ZnAs2 (P43212), arsenic-site oxygen, defect formation energy minimized over growth conditions by ML-r2SCAN with HSE06 band edges (remark: further charges may be stable) → E_form (EF at midgap) 2.3 eV